Estimates, from a fitted model

# ML-estimated room-temperature thermal conductivity [W m⁻¹ K⁻¹]; ML-estimated melting point [K]; ML-estimated Young's modulus [gigapascals]; ML-estimated formation enthalpy [eV per atom]; ML-estimated highest zone-center phonon frequency [cm^-1]
Cd3Ge3Ni2O12Sr 2.24 1671 122 -1.8 821
DyP2Zn 2.87 1658 119 -1.0 345
EuI3 0.95 841 22.1 -1.5 144
Ag3NbSe4 (#217) 0.75 1051 28.6 -0.44 292
Br3Pd6Sb5 10.5 892 51 -0.53 205
Hf2S7Sm2 (#227) 1.01 1849 103 -2.1 383
CuCr1.2Ge0.8S4 1.32 1204 93 -0.66 416
RbErZn0.7Cd0.3Te3 0.78 1327 34.3 -1.2 183
LiNd2Ag3Te5 (Cmcm) 0.65 1250 49.7 -1.0 222
K0.2Cs0.8Br 0.68 879 20.1 -2.1 100
Gd2.98Ba0.02Fe5O12 4.55 1878 183 -2.6 725
Y0.98Nd0.02PO4 8.8 1909 162 -3.4 1058
AgAl5Te8 1.64 1235 44.4 -0.56 363
F7GaLi2Mg 3.56 1085 94 -3.3 666
AsTe3Tl3 0.374 573 15.4 -0.22 191
Cd0.97Mg0.03SnAs2 (#122) 4.90 939 62 -0.16 258
NOSe2Y3 2.95 1992 111 -2.6 564
MnOPbS2 1.17 1143 75 -0.9 517
AgSe2Tm 0.91 1425 63 -1.3 189
KP0.95Sb0.05O2F2 1.26 705 26.5 -2.7 1141
Cl5Pb2Rb 0.472 745 23.7 -1.5 218
CuSSeTa 2.04 1399 105 -0.8 387
Cs2I4Ni 0.51 709 11.8 -1.1 207
LaCuSe0.95O0.05S 1.22 1585 88 -1.6 309